| Formula | Symmetry | Theory | Cohesive energy per atom with spin-orbit coupling (SOC) [eV per atom] |
|---|---|---|---|
| Hf5Se4 | I4/m | ML-r2SCAN meta-GGA | 5.52 |
| AuLaSiZn2 | Imm2, no. 44 | ML-r2SCAN meta-GGA | 3.62 |
| CuMg7Sb2Si14Sr12 | Amm2, no. 38 | ML-r²SCAN+rVV10 | 3.65 |
| Ba5Al5Pb | P-6m2 | ML-r2SCAN meta-GGA | 3.13 |